crystal; symmetry; system; functional; remark; result
Pa3NbO20V4; Pc, No. 7; -; an ML model of an optimally tuned hybrid with spin-orbit coupling; -; estimated VBM–CBM gap 4.4 eV
Bi18Ga2La3Ba4Sb9; P2/m, No. 10; -; ML-r2SCAN; -; Drude plasma energy ħΩ_p 2.9 eV
Y3AsO6; R-3, No. 148; -; ML-GW (G₀W₀@r2SCAN); -; estimated VBM–CBM gap 4.7 eV
Ac2Hf2O7; Pnma, No. 62; -; ML-r2SCAN; -; incompressibility 159 GPa
CsH(100)/Li3Sb(111); -; -; ML-r2SCAN+rVV10; this method failed a lab check; separation work 0.7 J/m^2
KNbN2; C2/c; -; ML-r2SCAN; without LO-TO splitting; highest optical phonon frequency at Γ 920 cm⁻¹
Au3ZrHf5; P63/mcm, No. 193; -; ML-r2SCAN; -; G 55 GPa
Sb; R-3m; dilute Pd solute; ML-r2SCAN+rVV10; -; solution energy E_sol (elemental solute reference) 0.1 eV
ordered Cd0.5Zn0.5Br2(112) surface; I41cd, No. 110; -; ML-r2SCAN+rVV10; -; surface formation energy 0.2 J/m^2
W4Ag11; Pc; -; ML-r2SCAN; -; incompressibility 139 GPa
Zr2Rh2O7; Fd-3m, No. 227; point defect N_O; ML-r2SCAN with HSE06 band edges; further charges may be stable; transition level ε(+1/0) measured from the VBM 0.8 eV
Ti2HfPbO8; C2/c, No. 15; -; ML-HSE06; -; ε∞ 5.2
Sr; P63/mmc, No. 194; Te at infinite dilution; ML-r2SCAN; -; solution energy E_sol (elemental solute reference) -2.5 eV
Y2O2Te; I4/mmm; F on O's site; ML-HSE06; further charges may be stable; transition level ε(+1/0) measured from the VBM 1.6 eV
LiNbO2(0001)/Sr3P2O8(0001); -; -; ML-r2SCAN+rVV10; this method failed a lab check; separation work 1.7 J/m^2
Al0.125Ga0.875Sb/In0.375Al0.625Sb on InAs(110); -; -; ML-HSE06 + spin-orbit coupling; this method failed a lab check; ΔEv (Al0.125Ga0.875Sb relative to In0.375Al0.625Sb) 0.1 eV